Values estimated by a neural network for real and hypothetical materials (not simulated directly)

We ran ML-r²SCAN on Mn5Mg (C2/m) and found that its plasma frequency is 3.21 eV.
We ran ML-r²SCAN on Cr3 Pd12 Zn1 (P4/mmm, tetragonal) and found that its plasma frequency is 3.39 eV.
We ran ML-r²SCAN on Co4 Mn3 V1 (Pmmm, orthorhombic) and found that its plasma frequency is 3.03 eV.
We ran ML-r²SCAN on Hf1 N1 Zr3 (Cmcm, orthorhombic) and found that its intraband plasma energy at the r2SCAN level is 3.00 eV.
We ran ML-r²SCAN on Ir9 Se15 V42 Y2 (Ibam, orthorhombic) and found that its plasma frequency is 1.58 eV.
When Ta2Ru5SiB2 (P4/mbm) is calculated with ML-r²SCAN, the plasma frequency is 2.92 eV.
We ran ML-r²SCAN on La1 Ni2 Y1 (Amm2, orthorhombic) and found that its plasma frequency is 3.94 eV.
When Bi2 Cu1 Pd2 Pt7 (Cmmm, orthorhombic) is calculated with ML-r²SCAN, the plasma frequency is 3.62 eV.
When SrY5Ru6 (Immm) is calculated with ML-r²SCAN, the plasma frequency is 5.59 eV.
We ran ML-r2SCAN+rVV10 on S1 Te2 Th1 (Cmcm, orthorhombic) and found that its plasma frequency is 5.47 eV.
When Sc2Zr4C3S3 (C2/c) is calculated with ML-r²SCAN, the plasma frequency is 3.26 eV.
When Au4 Zn1 Zr1 (Cmmm, orthorhombic) is calculated with ML-r²SCAN, the plasma frequency is 4.54 eV.
We ran ML-r²SCAN on As1 Cu1 Rh3 (P-1, triclinic) and found that its plasma frequency is 3.06 eV.
When Rh5 Sb1 Zr1 (Pnna, orthorhombic) is calculated with ML-r²SCAN, the plasma frequency is 3.47 eV.
We ran ML-r²SCAN on Y3 Zn11 (Immm, orthorhombic) and found that its plasma frequency is 4.16 eV.
We ran ML-r²SCAN on YGe (Cmcm) and found that its plasma frequency is 3.85 eV.